# Properties predicted by machine learning (not simulated directly)

We ran ML-r2SCAN on Mn₃Ag₅Pd₁₀Rh₁₂ in P1, #1 and found that its spin polarization at the Fermi level is 1 %.
We ran ML-r2SCAN on CoBe₁₆Sn₇Ge₈As₃₂ in P4̄, #81 and found that its maximum local moment m_max is 1.75 μ_B.